About these data: all values are estimated by a machine-learned model of the named method and are neither calculated nor measured. Some random noise has been added.

The ML-HSE06 value of the complex binding energy (sum of the two neutral formation energies minus that of the neutral pair) for the product of Ni at an interstitial site falling into the W vacancy in bulk 2H-WS2 is about 2.65 eV.
Density functional theory with ML-HSE06 puts the pair binding strength (energy by which the neutral pair lies below its separate neutral constituents) for Ga on the Ce sublattice next to Nb at an interstitial site in fluorite CeO2 at 2.62 eV.
In ML-HSE06, the defect binding energy (pair and separate parts all uncharged, positive means bound) associated with a pair of adjacent defects in wurtzite AlN comprising Se occupying one N site and a single Ag interstitial is about -0.61 eV.
The ML-HSE06 defect-pair binding energy (all species neutral, positive for attraction) for In on the W sublattice paired with the Ru_W substitutional defect at nearest-neighbour distance in monolayer WSe2 is 1.7 eV.
The ML-HSE06 functional places the pair stabilization energy (energy saved by combining two neutral defects into a neutral complex) for the nearest-neighbour configuration of one Mn atom in an interstitial position and an interstitial Cr atom in zircon, ZrSiO4 at 1.0 eV.
If you need the neutral-pair binding energy for a defect pair in SrTiO3 (I4/mcm) with Ag at an interstitial site next to the Li interstitial, ML-HSE06 gives 0.79 eV.
System: the S interstitial with a single Ta interstitial as its nearest neighbour in zinc-blende BAs; functional: ML-HSE06; pair dissociation energy (energy needed to split the neutral pair into isolated neutral defects): 1.2 eV.
In the case of an extra Na atom between lattice sites and the Zn_i defect on neighbouring sites in monoclinic ZrO2 (remark: all defects neutral), the defect-defect binding energy from ML-HSE06 is 1.02 eV.
For reference, the ML-HSE06 neutral complex binding energy for Nb at a site normally held by N with a single Mn interstitial as its nearest neighbour in orthorhombic Si2N2O is 0.8 eV.
In the ML-HSE06 description of substitutional Se on the O site directly beside one Ni atom in an interstitial position in TiO2 (I41/amd), the binding energy (drop in energy from two distant neutral defects to one neutral pair) is about 0.12 eV.
For the Se_O substitutional defect in the first coordination shell of one W atom in an interstitial position in fluorite CeO2, ML-HSE06 gives the neutral complex binding energy as -0.19 eV.
Checked the ML-HSE06 binding energy (drop in energy from two distant neutral defects to one neutral pair) for O at an interstitial site with the Ag_i defect as its nearest neighbour in bixbyite In2O3 and got 0.9 eV.
The table lists the ML-HSE06 complex binding energy (sum of the two neutral formation energies minus that of the neutral pair) for the defect formed when a single Mo vacancy captures one Mo atom adsorbed on the sheet in monolayer MoSe2 as about 6.6 eV.
With exchange and correlation described by ML-HSE06, the association energy (energy released on pairing, with all species neutral) for the 1NN complex of the B_i defect with substitutional Sb on the Si site in ZrSiO4 (I41/amd) is 2.3 eV.
Entry for an extra Na atom between lattice sites next to the Ti interstitial in cubic BN: ML-HSE06 binding energy (neutral pair relative to its separate neutral parts, positive if bound) = 3.5 eV.
